Surrogate-model predictions

{"compound": "zinc-blende GeSi", "system": "(C_i + Mn_i) complex, compositionally ordered alloy", "method": "ML-HSE06", "remark": "shallow levels aren't counted", "(0/+1) CTL above the VBM [eV]": 0.45}
{"compound": "β-N4Si3", "system": "(Sn_Si + C_i) complex", "method": "surrogate HSE06", "complex binding energy ((Sn_Si–C_i)′ from Sn_Si× + C_i′, positive = bound) [eV]": 0.63}
{"compound": "beta-Ga2O3", "system": "(Sc_Ga + Si_Ga) complex", "method": "surrogate HSE06", "complex binding energy (Fermi level at the host's own trapped hole's level, positive = bound) [eV]": 0.07}
{"compound": "sinoite (N2OSi2)", "system": "(Ba_Si + C_N) complex", "method": "estimated HSE06", "complex binding energy ((Ba_Si–C_N)•• from Ba_Si• + C_N•, positive = bound) [eV]": 2.12}